crystal, space group, case, functional, work function [eV]
hexagonal Sc-Ta compound ScTa2, #180, (11-21) facet, ML-r²SCAN, 3.75